Machine-learning estimates, not calculations

Task: estimate the ML-HSE result for a complex of a Si-on-Zr substitution and a Mn interstitial (Si_Zr–Mn_i) in ordered Hf0.5Zr0.5O2 in Pc (an ordered alloy) (remark: shallow levels aren't counted).
Answer: double donor level (+2/+1) above E_v 2.93 eV

Task: estimate the ML-HSE result for S on O's site next to Ta on Sr's site in tetragonal SrTiO3 in I4/mcm (remark: shallow levels aren't counted).
Answer: triple donor level (+3/+2) above E_v 2.86 eV

Task: estimate the ML-HSE result for a complex of a B-on-In substitution and a Ga-on-In substitution (BIn–GaIn) in cubic In2O3 (remark: shallow levels aren't counted).
Answer: donor level (+1/0) above E_v 0.83 eV

Task: estimate the ML-predicted HSE result for a complex of a Mo-on-Ga substitution and the O vacancy (MoGa–VO) in monoclinic Ga2O3 (remark: shallow levels aren't counted).
Answer: triple donor level (+3/+2) above E_v 2.23 eV

Q: What does ML-estimated HSE give for As on In's site next to a vacancy of P in zinc-blende InP in F-43m (remark: shallow levels aren't counted)?
A: The triple donor level (+3/+2) above E_v is 0.08 eV.

Task: estimate the ML-HSE result for a complex of a Fe-on-Hf substitution and a W-on-Hf substitution (FeHf–WHf) in m-HfO2 (remark: shallow levels aren't counted).
Answer: triple donor level (+3/+2) above E_v 0.26 eV

Q: What does ML-HSE give for a complex of a Li-on-Zr substitution and a S-on-O substitution (LiZr–SO) in monoclinic ZrO2 in P21/c (remark: shallow levels aren't counted)?
A: The transition level (+1/-1) above E_v is 2.46 eV.

Q: What does surrogate HSE give for a complex of a La-on-Hf substitution and a Ta-on-Si substitution (LaHf–TaSi) in hafnon (HfSiO4) (remark: shallow levels aren't counted)?
A: The acceptor level (0/-1) above E_v is 5.75 eV.

Task: estimate the surrogate HSE result for F on C's site next to interstitial C in C in Fd-3m (remark: shallow levels aren't counted).
Answer: double acceptor level (-1/-2) above E_v 5.03 eV

Q: What does surrogate HSE give for a complex of a N interstitial and the O self-interstitial (N_i–O_i) in α-quartz SiO2 in P3221 (remark: shallow levels aren't counted)?
A: The acceptor level (0/-1) above E_v is 4.05 eV.

Task: estimate the ML-estimated HSE result for a complex of a Hf-on-Al substitution and a Cu interstitial (Hf_Al–Cu_i) in alpha-Al2O3 (remark: shallow levels aren't counted).
Answer: donor level (+1/0) above E_v 6.1 eV

Task: estimate the ML-predicted HSE result for a complex of an As-on-Sn substitution and a vanadium interstitial in cassiterite (SnO2) (remark: shallow levels aren't counted).
Answer: double donor level (+2/+1) above E_v 2.52 eV

Q: What does ML-HSE give for a complex of a Nb-on-Be substitution and the Be vacancy (NbBe–VBe) in alpha-BeO (remark: shallow levels aren't counted)?
A: The double donor level (+2/+1) above E_v is 0.84 eV.

Task: estimate the surrogate HSE result for a complex of a Mg-on-Ge substitution and a Zr-on-Ge substitution (MgGe–ZrGe) in α-quartz GeO2 (remark: shallow levels aren't counted).
Answer: donor level (+1/0) above E_v 0.83 eV

Task: estimate the surrogate HSE result for Si on Te's site next to interstitial N in zinc-blende CdTe in F-43m (remark: shallow levels aren't counted).
Answer: donor level (+1/0) above E_v 0.44 eV

Task: estimate the estimated HSE result for a complex of a La-on-W substitution and a Mo-on-W substitution (LaW–MoW) in tungstenite (WS2) in P63/mmc (remark: shallow levels aren't counted).
Answer: acceptor level (0/-1) above E_v 0.34 eV

Task: estimate the estimated HSE result for Ga on Zn's site next to interstitial vanadium (V, which isn't a vacancy) in zinc-blende ZnS in F-43m (remark: shallow levels aren't counted).
Answer: triple donor level (+3/+2) above E_v 0.85 eV

Q: What does ML-estimated HSE give for Cu on B's site next to O on N's site in h-BN in P63/mmc (remark: shallow levels aren't counted)?
A: The donor level (+1/0) above E_v is 0.28 eV.

Q: What does ML-predicted HSE give for Ag on Zn's site next to K on Zn's site in zinc-blende ZnSe (remark: shallow levels aren't counted)?
A: The double acceptor level (-1/-2) above E_v is 0.87 eV.

Task: estimate the surrogate HSE result for N on C's site next to S on Si's site in 4H-SiC in P63mc (remark: shallow levels aren't counted).
Answer: triple donor level (+3/+2) above E_v 0.36 eV

Task: estimate the surrogate HSE result for a complex of a Te-on-O substitution and a Zr-on-La substitution (TeO–ZrLa) in hexagonal La2O3 (remark: shallow levels aren't counted).
Answer: transition level (+1/-1) above E_v 4.71 eV

Q: What does estimated HSE give for a complex of a Sn-on-Ga substitution and a F interstitial (Sn_Ga–F_i) in GaN (remark: shallow levels aren't counted)?
A: The transition level (+2/0) above E_v is 0.12 eV.

Task: estimate the ML-HSE result for a complex of a Fe interstitial and a H interstitial (Fe_i–H_i) in AlN (remark: shallow levels aren't counted).
Answer: donor level (+1/0) above E_v 2.76 eV

Task: estimate the surrogate HSE result for Cl on O's site next to F on O's site in MgO in Fm-3m (remark: shallow levels aren't counted).
Answer: transition level (+2/0) above E_v 6.15 eV

Task: estimate the surrogate HSE result for a complex of a Mo-on-Ti substitution and a H interstitial (Mo_Ti–H_i) in anatase TiO2 (remark: shallow levels aren't counted).
Answer: double donor level (+2/+1) above E_v 3.21 eV

Task: estimate the surrogate HSE result for a complex of a C-on-Zn substitution and a Cr interstitial (C_Zn–Cr_i) in ZnO (remark: shallow levels aren't counted).
Answer: transition level (+4/+3) above E_v 0.76 eV

Task: estimate the estimated HSE result for a complex of a Be interstitial and a vanadium interstitial in 2H-WSe2 in P63/mmc (remark: shallow levels aren't counted).
Answer: donor level (+1/0) above E_v 1.27 eV

Q: What does estimated HSE give for a complex of a Hf-on-Si substitution and a Mo-on-Si substitution (HfSi–MoSi) in Si2N2O in Cmc21 (remark: shallow levels aren't counted)?
A: The donor level (+1/0) above E_v is 2.37 eV.

Q: What does ML-estimated HSE give for a complex of a Te-on-As substitution and a Fe interstitial (Te_As–Fe_i) in GaAs (remark: shallow levels aren't counted)?
A: The double donor level (+2/+1) above E_v is 0.36 eV.

Q: What does ML-HSE give for a complex of a F-on-O substitution and a N-on-O substitution (FO–NO) in cubic Sc2O3 (remark: shallow levels aren't counted)?
A: The triple donor level (+3/+2) above E_v is 1.59 eV.

Task: estimate the ML-predicted HSE result for a complex of a Fe interstitial and the Si self-interstitial (Fe_i–Si_i) in Si (remark: shallow levels aren't counted).
Answer: donor level (+1/0) above E_v 0.44 eV

Task: estimate the surrogate HSE result for a complex of a P-on-Zn substitution and a vanadium interstitial in InGaZnO4 in P2/m (an ordered alloy) (remark: shallow levels aren't counted).
Answer: donor level (+1/0) above E_v 2.84 eV